ML estimates (not calculations).

I4/mcm TiSb2(101) on Cmcm BaPdS2(110)
functional: ML-r2SCAN+rVV10
minimum atom–atom distance between film and substrate: 2.39 Å

Ibam Ba₂ZnBi₂ (110) with a P4/mbm Mo₃B₂ (100) overlayer
functional: ML-r2SCAN+rVV10
minimum atom–atom distance between film and substrate: 2.64 Å

Fm-3m PbSe (100) with a Pm-3m LuMg (100) overlayer
functional: ML-r2SCAN+rVV10
minimum atom–atom distance between film and substrate: 2.65 Å

Fd-3m Ge (110) with a P6₃/mmc ZrNi₃ (10-11) overlayer, fit 2
functional: ML-r2SCAN+rVV10
minimum atom–atom distance between film and substrate: 2.28 Å